Estimated by a model fitted to DFT

Crystal & Theory & Remark & Work of separation W_sep [J/m2] \\
\hline
Cu(001) on SnO2(100) (rutile structure) & ML-predicted r²SCAN+rVV10 & this method failed a lab check: a work of adhesion's change between two substrates & 1.4 \\
film of Pb(001) on FeSi-structured CoSi(110) & ML-predicted r²SCAN+rVV10 & this method has passed no lab check, and failed one on pairs that react & 1.3 \\
hexagonal CaP(10-10) with an α-Ta(110) overlayer & ML-predicted r²SCAN+rVV10 & this method failed a lab check: work of separation & 2.8 \\
trigonal TiS2(0001) with a β′-NbRu(101) overlayer & ML-predicted r²SCAN+rVV10 & this method failed a lab check: work of separation & 2.6 \\
cubic HfB12(111) with a hexagonal BaAg5(0001) overlayer & ML-predicted r²SCAN+rVV10 & - & 2.6 \\
P4132 Ta3Al2C(100) on Fd-3m Bi2Ru2O7(100) & ML-predicted r²SCAN+rVV10 & - & 4.2 \\
cubic Si(100) with a L21 Co2FeAl(100) overlayer & ML-predicted r²SCAN+rVV10 & this method failed a lab check: work of separation & 5.2 \\
tetragonal HfO2(001) with a monoclinic NbSb2(001) overlayer & ML-predicted r²SCAN+rVV10 & this method failed a lab check: work of separation & 1.6 \\
Pm-3m TmAu(110) on Ibam SiSe2(010) & ML-predicted r²SCAN+rVV10 & this method failed a lab check: work of separation & 1.1 \\
hexagonal TaSi2(10-10) with a monoclinic ZrTe3(001) overlayer & ML-predicted r²SCAN+rVV10 & - & 1.4 \\
P-6m2 MoP(10-10) on C2/c MgGeO3(110) & ML-predicted r²SCAN+rVV10 & this method failed a lab check: work of separation & 0.6 \\
hexagonal NbSe2(0001) with a D88 Ti5Si3(10-10) overlayer & ML-predicted r²SCAN+rVV10 & - & 2.8 \\
orthorhombic SrH2(001) with a monoclinic Ga2O3(100) overlayer & ML-predicted r²SCAN+rVV10 & - & 0.9 \\
hexagonal Y5Ge3(0001) with an orthorhombic Ni2Ge(101) overlayer & ML-predicted r²SCAN+rVV10 & - & 2.9 \\
film of Rh(001) on rock salt-structured NaF(001) & ML-predicted r²SCAN+rVV10 & this method failed a lab check: a work of adhesion's change between two substrates & 0.5 \\
cubic ScSe(100) with a CsCl-type SmRh(100) overlayer & ML-predicted r²SCAN+rVV10 & - & 2.2 \\